{"formula": "orthorhombic ScAuAl₃", "sg": "Pnma", "xc": "ML-DFT (r2SCAN)", "imaginary part of the interband dielectric function at 2 eV": 26.2}
{"formula": "GaSb/AlP₀.₅Sb₀.₅ interface (substrate: InP(001))", "xc": "ML-HSE06+SOC", "estimated bandgap of AlP₀.₅Sb₀.₅ [eV]": 1.38}